Estimates, from a fitted model

Columns: ML-estimated bandgap [eV]; ML-estimated volume per atom [Å^3]; ML-estimated shear modulus μ [gigapascals]; ML-estimated thermal conductivity [W/mK]
CsTaW0.9Te0.1O6 (Fd-3m, No. 227) = 3.4, 15.53, 58, 1.74
Hf0.85Zr0.15Se2 = 1.1, 24.9, 23.4, 3.87
CsO3PSe (C2/m, No. 12) = 3.8, 21.3, 11.1, 1.30
AgNi0.1Co0.9O2.06 = 1.3, 11.10, 49.7, 7.4
Ba8S15Si4 = 3.9, 26.3, 18.6, 1.01
Cr5TlO8 = 2.2, 10.97, 79, 3.71
CeP4.5Nb0.5O14 (Pmna, No. 53) = 3.4, 14.14, 30.1, 2.96
Cu0.5GeAg1.75S4 = 1.8, 21.3, 16.6, 0.461